AsO$_{2}$ (No. 5), (010) surface plane by ML-r2SCAN meta-GGA -> γ$_{surf}$ 0.41 J/m^2
B$_{3}$Co$_{7}$Si$_{6}$Zr$_{5}$ (No. 123) by ML-r2SCAN meta-GGA -> incompressibility 201 GPa
titanium vanadium tin oxide (Ti$_{7}$V$_{7}$Sn$_{2}$O$_{3}$) (No. 162) by ML-r2SCAN meta-GGA -> formation enthalpy -0.99 eV per atom
Se-La-Pb glass (19 at.% La and 4 at.% Pb, balance Se) by ML-r2SCAN+rVV10 (remark: a learned potential made the glass) -> Young's modulus 25.0 GPa
potassium sodium hafnium sulfide (K$_{3}$NaHf$_{3}$S$_{8}$) (No. 88) by ML-HSE06 hybrid DFT -> predicted E$_{gap}$ 2.68 eV
monoclinic Nb$_{2}$Se(001)/tetragonal AcOCl(001) junction by ML-r2SCAN+rVV10 (remark: this method failed a lab check) -> W$_{sep}$ 0.46 J/m^2
InGa4P3Ru8O24 (Pm) by ML-r2SCAN+U -> hole effective mass m$_{h}$* 8.4 m_0
intermetallic Y$_{6}$ZrTiBi$_{10}$ (No. 193), (10$\bar{1}$1) surface plane by ML-r2SCAN+rVV10 -> γ$_{surf}$ 0.91 J/m^2